Estimates, from a fitted model

# ML-estimated highest zone-center phonon frequency [cm-1]; ML-estimated total thermal conductivity [W/mK]; ML-estimated Debye temperature [K]; ML-estimated formation enthalpy [eV/atom]
Co2.01Fe0.003Mn0.994O3.991: 660, 4.96, 478, -1.60
Cl3O10Si2Tb5: 950, 2.51, 386, -3.51
Nd15B14C19: 1300, 19.8, 428, -0.53
BiBr6Cs2K: 180, 0.308, 125, -1.53
Na3O12S3Yb: 1200, 2.46, 382, -2.18
S7SnV2: 460, 1.86, 259, -0.71
Cs2SnF6: 560, 1.68, 174, -2.98
Cs5Fe15Co2O28: 800, 3.15, 359, -1.72
OP4Ti5: 470, 9.7, 561, -1.56
Cl4O2Sr6: 290, 11.2, 255, -2.48
Br4InLi: 310, 0.87, 146, -1.28
HgCrS4 (Cmcm): 480, 1.58, 213, -0.44
CrCuO6P2: 1200, 3.39, 441, -2.12
AuNaO5: 970, 2.26, 234, -0.44
HgLi4P2: 440, 2.62, 320, -0.61
CKOP: 1900, 2.31, 230, -0.88